Output of a DFT surrogate for known or invented materials (not calculations)

ordered Ga2Te1.5Se1.5 [R3m, #160] was studied in ML-r2SCAN+rVV10, where its stiffness matrix element C44 equals 18.9 GPa. Within ML-r2SCAN, In4Pd2CaSr [Amm2, #38] is found to have a stiffness matrix element C44 of 23.8 GPa. Al6Sc2Y [P2, #3] was studied in ML-r2SCAN, where its stiffness matrix element C44 equals 61.4 GPa. Within ML-r2SCAN+U, Nb2TiO4 [Amm2, #38] is found to have a stiffness matrix element C44 of 91.5 GPa. Ca2YWO6 [I4/mmm] was studied in ML-r2SCAN+U, where its stiffness matrix element C44 equals 47.5 GPa. Ge2MoO7 [P2_1/c, #14] was studied in ML-r2SCAN, where its stiffness matrix element C44 equals 43.9 GPa. GaIn2Sr4Si2 [Pm, #6] was studied in ML-r2SCAN, where its stiffness matrix element C44 equals 28.2 GPa. MoTiC2 [R3m, #160] was studied in ML-r2SCAN, where its stiffness matrix element C44 equals 214.3 GPa. Within ML-r2SCAN+rVV10, BiSb3Se6 [R-3m, #166] is found to have a stiffness matrix element C44 of 17.5 GPa. Within ML-r2SCAN, Zr3Sc5ZnGeRu6 [P-3m1] is found to have a stiffness matrix element C44 of 59.0 GPa. Within ML-r2SCAN+rVV10, As11S18 [P1, #1] is found to have a stiffness matrix element C44 of 9.5 GPa. NiAg2Ba3 [P4/mmm, #123] was studied in ML-r2SCAN, where its stiffness matrix element C44 equals 12.6 GPa. Sc5Mo2O12 [Pmn21] was studied in ML-r2SCAN+U and HSE06, where its stiffness matrix element C44 equals 76.0 GPa. Au3RhZn8Ba4 [P6_3mc, #186] was studied in ML-r2SCAN, where its stiffness matrix element C44 equals 16.8 GPa. Within ML-r2SCAN+rVV10, RhAgTe4 [P2/m, #10] is found to have a stiffness matrix element C44 of 30.6 GPa. Y4As3N [Cmmm, #65] was studied in ML-r2SCAN, where its stiffness matrix element C44 equals 53.8 GPa. Ga14Zn7BaGe7As7P23 [P-1, #2] was studied in ML-r2SCAN+rVV10, where its stiffness matrix element C44 equals 48.3 GPa. Within ML-r2SCAN, AlMgBa2N3 [P-1, #2] is found to have a stiffness matrix element C44 of 37.2 GPa. Within ML-r2SCAN, Pd5Ge2 [C2/m] is found to have a stiffness matrix element C44 of 46.6 GPa. Within ML-r2SCAN, Sn4AuRh3Y2 [P-4m2, #115] is found to have a stiffness matrix element C44 of 24.6 GPa. FeCu2RbTe4 [Ama2, #40] was studied in ML-r2SCAN, where its stiffness matrix element C44 equals 8.0 GPa. Within ML-r2SCAN+rVV10, Sn4TeS3 [Pm] is found to have a stiffness matrix element C44 of 20.1 GPa. Within ML-r2SCAN, SrY2Ge6 [P6/mmm] is found to have a stiffness matrix element C44 of 15.9 GPa. Within ML-r2SCAN, SnNi5Mg6 [Immm, #71] is found to have a stiffness matrix element C44 of 64.8 GPa. Within ML-r2SCAN, VCs6Sb2 [P-62m, #189] is found to have a stiffness matrix element C44 of 4.2 GPa. Within ML-r2SCAN+rVV10, HgAg2GeSe2S2 [P312, #149] is found to have a stiffness matrix element C44 of 12.5 GPa. Within ML-r2SCAN, Rh6FeV15Mn2 [R3m, #160] is found to have a stiffness matrix element C44 of 84.5 GPa. Zn5TaTi4 [P4/mmm, #123] was studied in ML-r2SCAN, where its stiffness matrix element C44 equals 118.0 GPa. Within ML-r2SCAN, CuPtLa2Ge2 [P-6m2, #187] is found to have a stiffness matrix element C44 of 38.8 GPa. Within ML-r2SCAN, RuZn2Hf [Immm, #71] is found to have a stiffness matrix element C44 of 78.5 GPa. Within ML-r2SCAN, Ga3Rh2Ca [P2_1/c, #14] is found to have a stiffness matrix element C44 of 51.7 GPa. Within ML-r2SCAN, Sc8Si3GeSe4 [R-3m, #166] is found to have a stiffness matrix element C44 of 62.4 GPa.